Rough figures, taken from calculations and perturbed at random.

Note on a Σ7(123) W GB whose interstitial site 1 is occupied by H: ΔE_seg per defect with approximate DFT-r2SCAN is -0.74 eV.
When a La vacancy defect in hexagonal lanthana (P-3m1) (remark: the host may rearrange around v_La(-1)) is treated with approximate DFT-r2SCAN, the (-/3-) thermodynamic transition level above the valence band edge is about 0.54 eV.
Modelling the Al0.625Ga0.375As–GaAs heterointerface, pseudomorphic on Al0.625Ga0.375As(001) with approximate HSE06 + spin-orbit coupling, one finds that the E_c(GaAs) - E_c(Al0.625Ga0.375As) is 0.00 eV.
At the approximate DFT-r2SCAN level, the three-dimensional diffusion barrier (upper limit) for Co_i migration in hexagonal lanthana (q=+1, unpaired electrons: 2) is about 1.1 eV.
If approximate DFT-r2SCAN is used for Co alloyed with P (T = 400 K), the resulting GB segregation energy at the energetically preferred site is -1.41 eV.
Estimated impurity-vacancy binding energy (positive for attraction) for diffusion of the Ga_Nb-Vac_Nb complex in bcc niobium (approximate DFT-r2SCAN): about 0.40 eV.
This section concerns C on O's site next to Ca on Al's site in α-Al2O3 (R-3c), whose E_b (neutral pair from neutral constituents, positive = bound) in approximate DFT-HSE06 is 2.0 eV.
